# Estimates from a network trained on simulations (not calculations)

ML-r²SCAN run on Co₃Ir₁₆Ru₈ (Pmmm) finished: compression modulus = 335 GPa
ML-r²SCAN+U run on Na₅Co₆Ir₅F₂₈ (P2/m) finished: compression modulus = 63 GPa
ML-r²SCAN+rVV10 run on Cs₄Rb₂Ti₃V₆Te₁₂ (C222) finished: hole effective mass mp* = 6 m0
ML-r²SCAN run on Sc2NiAl (P4/mmm), (102) surface finished: specific surface energy = 1.4 J/m^2